non-crystalline Sr$_{0.5}$Si$_{0.34}$Sc$_{0.12}$Y$_{0.04}$O$_{1.42}$ by an ML model of a learned potential => ρ 3.8 g/cm^3
non-crystalline LaSiO$_x$N$_y$ (La:Si = 57:43, O:N = 79:21) by an ML model of a learned potential => ρ 5.1 g/cm^3
amorphous Sb65Ta35 oxynitride with 32% N by an ML model of a learned potential => ρ 6.0 g/cm^3
amorphous As24Sb13Se63 by an ML model of a learned potential => ρ 4.6 g/cm^3
non-crystalline Si$_{0.68}$Al$_{0.24}$Y$_{0.08}$O$_{1.84}$ by an ML model of a learned potential => ρ 2.5 g/cm^3
amorphous As52S48 by an ML model of a learned potential => ρ 3.3 g/cm^3
non-crystalline Ge$_{44}$Se$_{17}$Te$_{39}$ by an ML model of a learned potential => ρ 5.1 g/cm^3
glassy SiAlMgOx (Si:Al:Mg = 62:32:6) by an ML model of a learned potential => ρ 2.4 g/cm^3
non-crystalline Ga$_8$Sb$_{11}$Se$_{61}$Te$_{20}$ by an ML model of a learned potential => ρ 5.0 g/cm^3
non-crystalline As$_{15}$S$_{38}$Sb$_6$Se$_{41}$ by an ML model of a learned potential => ρ 3.6 g/cm^3
amorphous S87Y13 oxynitride with 17% N by an ML model of a learned potential => ρ 3.2 g/cm^3
amorphous Si93Ti7 oxynitride with 20% N by an ML model of a learned potential => ρ 2.5 g/cm^3